ML estimates for possibly hypothetical materials (not first-principles results).

Ba$_2$ErMoO$_6$ (P2$_1$/c, no. 14) by ML-r²SCAN+U => second-order elastic constant C$_{44}$ 64.4 GPa
MnCrBPt8Rh8 (P4/mmm) by ML-r2SCAN => second-order elastic constant C$_{44}$ 121.1 GPa
Na3Ag9Te12Se4 (P-6m2) by ML-r2SCAN => second-order elastic constant C$_{44}$ 9.0 GPa
KLi2(OH)3 (P21/m) by ML-r²SCAN+rVV10 => second-order elastic constant C$_{44}$ 20.6 GPa
Ca$_2$V$_{20}$Cr$_3$In$_9$ (P$\bar{3}$1m, no. 162) by ML-r2SCAN => second-order elastic constant C$_{44}$ 39.2 GPa
LaFeCrO6 (P-31c) by ML-r2SCAN => second-order elastic constant C$_{44}$ 49.4 GPa
Bi2NiVO6 (P4/nbm) by ML-r²SCAN+U => second-order elastic constant C$_{44}$ 45.1 GPa
Cr$_4$AgTe$_{12}$Au$_3$S$_4$ (Pmm2, no. 25) by ML-r²SCAN+rVV10 => second-order elastic constant C$_{44}$ 16.6 GPa
BaSn$_2$AlSi (Imm2, no. 44) by ML-r2SCAN => second-order elastic constant C$_{44}$ 26.3 GPa
Hf$_3$Zr$_3$MnAs$_2$ (P$\bar{6}$2m, no. 189) by ML-r2SCAN => second-order elastic constant C$_{44}$ 98.2 GPa
Y$_3$Ge$_2$Sc$_4$ (C2/m, no. 12) by ML-r2SCAN => second-order elastic constant C$_{44}$ 48.8 GPa
Ti$_5$RhPo$_2$ (P$\bar{4}$m2, no. 115) by ML-r2SCAN => second-order elastic constant C$_{44}$ 44.0 GPa
ScV$_3$In$_2$Ni$_2$ (P3m1, no. 156) by ML-r2SCAN => second-order elastic constant C$_{44}$ 63.0 GPa
Zr$_3$PN (P4/mbm, no. 127) by ML-r²SCAN+rVV10 => second-order elastic constant C$_{44}$ 97.1 GPa
BaGa$_3$ (I4/mmm, no. 139) by ML-r2SCAN => second-order elastic constant C$_{44}$ 36.1 GPa
Sr2Zn3AlTl4 (P-4m2) by ML-r2SCAN => second-order elastic constant C$_{44}$ 21.3 GPa
Cs$_2$Cr$_3$P$_3$ (Amm2, no. 38) by ML-r2SCAN => second-order elastic constant C$_{44}$ 18.1 GPa
VPdAs (P$\bar{6}$2m, no. 189) by ML-r2SCAN => second-order elastic constant C$_{44}$ 60.8 GPa
ScZr$_4$Se$_8$ (R$\bar{3}$m, no. 166) by ML-r²SCAN+rVV10 => second-order elastic constant C$_{44}$ 38.5 GPa
Hf$_2$S$_3$ (Cc, no. 9) by ML-r2SCAN => second-order elastic constant C$_{44}$ 59.4 GPa
TaTi5MoWC6 (C2/m) by ML-r2SCAN => second-order elastic constant C$_{44}$ 159.0 GPa
LiCu$_3$Re$_6$Te$_3$S$_8$ (R$\bar{3}$c, no. 167) by ML-r²SCAN+rVV10 => second-order elastic constant C$_{44}$ 19.6 GPa
CaMgAuSi3 (Fmmm) by ML-r2SCAN => second-order elastic constant C$_{44}$ 30.2 GPa
Y$_4$CoCu$_2$ (R$\bar{3}$m, no. 166) by ML-r2SCAN => second-order elastic constant C$_{44}$ 29.2 GPa
TaGeRh2 (P4/mmm) by ML-r2SCAN => second-order elastic constant C$_{44}$ 97.4 GPa
Tl$_3$CdCl$_5$ (C2/m, no. 12) by ML-r²SCAN+rVV10 => second-order elastic constant C$_{44}$ 10.7 GPa
AcRbO(SeO$_3$)$_2$ (P2$_1$/c, no. 14) by ML-r²SCAN+U => second-order elastic constant C$_{44}$ 19.9 GPa
LaWIr₄ (F4̄3m) by ML-r2SCAN => second-order elastic constant C$_{44}$ 114.5 GPa
N$_2$Ni$_3$Si$_5$ (Ibam, no. 72) by ML-r2SCAN => second-order elastic constant C$_{44}$ 96.7 GPa
LaGd$_3$Cl$_{12}$ (P42$_1$2, no. 90) by ML-r²SCAN+rVV10 => second-order elastic constant C$_{44}$ 15.6 GPa
Ca$_2$CuNi$_3$In$_4$ (P$\bar{4}$m2, no. 115) by ML-r2SCAN => second-order elastic constant C$_{44}$ 19.3 GPa
Zn3AcTe4 (Cmmm) by ML-r²SCAN+rVV10 => second-order elastic constant C$_{44}$ 15.3 GPa